Q: What does ML-DFT-r2SCAN give for the (210) surface of titanium dioxide (Pca2$_{1}$, no. 29)?
A: The surface energy is 1.13 J/m^2.

Task: estimate the ML-DFT-r2SCAN result for the (10$\bar{1}$7) surface of N1 Zr3 (R$\bar{3}$m, no. 166).
Answer: surface energy 1.78 J/m^2